Values estimated by a neural network for known or invented materials.

ML-r2SCAN+rVV10 with HSE06 band edges gives Fm-3m GeTe(100) on I4/mmm Dy2O2Te(103) (remark: 4f levels left out) a valence offset (film less substrate) of 0.93 eV. ML-r2SCAN+rVV10 with HSE06 band edges predicts that GaSb(110) grown on BaAgSb(11-20) has a valence offset (film less substrate) of -0.24 eV. ML-r2SCAN+rVV10 with HSE06 band edges gives Fd-3m CoCr2O4(110) on P42/nmc HfO2(100) a valence offset (film less substrate) of 1.62 eV. ML-r2SCAN+rVV10 with HSE06 band edges predicts that PbZrO3(001) grown on MgF2(100), coincidence cell 2 has a valence offset (film less substrate) of 3.96 eV. ML-r2SCAN+rVV10 with HSE06 band edges gives monoclinic Al2O3(100) grown on hexagonal MoTe2(0001), coincidence cell 2 a valence offset (film less substrate) of -2.81 eV. ML-r2SCAN+rVV10 with HSE06 band edges gives Fd-3m Ge(100) on P-4m2 AlInP2(001) [zincblende (100)] a valence offset (film less substrate) of 1.26 eV. ML-r2SCAN+rVV10 with HSE06 band edges predicts that SrGa4O7(100) grown on Na3AgO2(110) has a valence offset (film less substrate) of -2.37 eV. ML-r2SCAN+rVV10 with HSE06 band edges gives GeSe(001) grown on GaAs(110) a valence offset (film less substrate) of -0.07 eV. ML-r2SCAN+rVV10 with HSE06 band edges gives Ar(100) grown on cubic LaAlO3(100) a valence offset (film less substrate) of -4.88 eV. ML-r2SCAN+rVV10 with HSE06 band edges gives RbAlF4(100) grown on CuAlS2(101) a valence offset (film less substrate) of -5.15 eV. ML-r2SCAN+rVV10 with HSE06 band edges predicts that PbS(111) grown on Ag2O3(110) has a valence offset (film less substrate) of 1.49 eV. ML-r2SCAN+rVV10 with HSE06 band edges gives SrH2(100) grown on Cu2ZnSnS4(100) a valence offset (film less substrate) of -1.07 eV. ML-r2SCAN+rVV10 with HSE06 band edges predicts that LiF(100) grown on BaAl2O4(0001) has a valence offset (film less substrate) of -2.56 eV. ML-r2SCAN+rVV10 with HSE06 band edges predicts that SrMg2Sb2(0001) grown on Er2O2Se(0001) (remark: 4f levels left out) has a valence offset (film less substrate) of 1.37 eV. ML-r2SCAN+rVV10 with HSE06 band edges predicts that Ta2O5(100) grown on TaON(100) has a valence offset (film less substrate) of -1.20 eV. ML-r2SCAN+rVV10 with HSE06 band edges gives ZnSb(010) grown on orthorhombic BaTiO3(100) a valence offset (film less substrate) of 2.94 eV.